Calculated results with some random noise added

{"formula": "HfSiO4", "sg": "I41/amd", "case": "F on O's site next to F on O's site", "xc": "approximate HSE06 hybrid DFT", "remark": "the host may rearrange around F_O–F_O(-2); some electrons of F_O–F_O(-4) may be the host's own", "transition level (2-/4-) above E_v [eV]": 6.65}
{"formula": "HfO2", "sg": "Pca21", "case": "C on O's site next to a vacancy of O", "xc": "approximate HSE06 hybrid DFT", "transition level (2+/0) above E_v [eV]": 2.84}
{"formula": "alpha-Al2O3", "sg": "R-3c", "case": "(Ca_Al + Zn_Al) complex", "xc": "approximate HSE06 hybrid DFT", "acceptor level (0/1-) above E_v [eV]": 0.81}
{"formula": "rutile SnO2", "sg": "P42/mnm", "case": "(In_Sn + N_O) complex", "xc": "approximate HSE06 hybrid DFT", "remark": "at or just beyond a band edge in HSE06", "double acceptor level (1-/2-) above E_v [eV]": 3.07}